Estimates for ideal, clean interfaces

Crystal  Method  Remark  Work of separation [J/m²]
Th(100)/Nb₂O₅(001) interface  ML-predicted r2SCAN+rVV10  this method failed a lab check: work of separation  2.58
Co₂MnGa(111)/Ru₅Si₃(010) interface  ML-predicted r2SCAN+rVV10  -  4.85
Mg₃Sb₂(101̄1)/CaMg₂Sb₂(0001) interface  ML-predicted r2SCAN+rVV10  -  0.99
Nb₅Se₄(110)/HfSiS(001) interface  ML-predicted r2SCAN+rVV10  -  0.75
MgB₂(101̄1)/Pt(111) interface  ML-predicted r2SCAN+rVV10  -  3.9
CuAlTe₂(110)/AgInS₂(101) interface  ML-predicted r2SCAN+rVV10  -  0.55
Fm-3m Ag(110) on Pnnm RuP2(010)  ML-predicted r2SCAN+rVV10  this method failed a lab check: work of separation  1.74
Y₆WO₁₂(011̄2)/Cu₃AsS₄(110) interface  ML-predicted r2SCAN+rVV10  -  0.86
Co₂FeAl(100)/Au(110) interface  ML-predicted r2SCAN+rVV10  -  3.5
ScNi₂(110)/LaRh(010) interface  ML-predicted r2SCAN+rVV10  -  2.63
LiPd(0001)/Be(0001) interface  ML-predicted r2SCAN+rVV10  -  3.29
P63/mmc Os(10-10) on P63mc ZnO(10-10)  ML-predicted r2SCAN+rVV10  this method failed a lab check: work of separation  2.29
PdCu₃(111)/Ru(101̄0) interface  ML-predicted r2SCAN+rVV10  -  4.46
PtSi(011)/NbRu(110) interface  ML-predicted r2SCAN+rVV10  -  4.09
P6/mmm YGa2(10-11) on I4/mcm SrS2(100)  ML-predicted r2SCAN+rVV10  this method failed a lab check: work of separation  1.98
CrB₄(100)/Ca₃WO₆(101̄) interface  ML-predicted r2SCAN+rVV10  this method failed a lab check: work of separation  2.25